Machine-learning estimates for known or invented materials

Calculations on Ba7SrSn4Te8Se8 (P1) with ML-HSE yield an electronic dielectric constant of 6.32. Calculations on Cd3NiS4 (P-43m) with ML-r²SCAN yield a r2SCAN electronic dielectric constant of 6.64. Calculations on the interface between Ti(0001) and CaSnO3(001) with ML-r2SCAN+rVV10 with HSE06 band edges yield an electron Schottky barrier of 0.14 eV. With ML-HSE06 + spin-orbit coupling, we obtain for the ZnS0.25Se0.4375Te0.3125/AlAs0.875P0.125 heterojunction, (110) orientation, at the in-plane lattice constant of GaAs (remark: this method failed a lab check) a band offset CBM(AlAs0.875P0.125) − CBM(ZnS0.25Se0.4375Te0.3125) of 0.04 eV.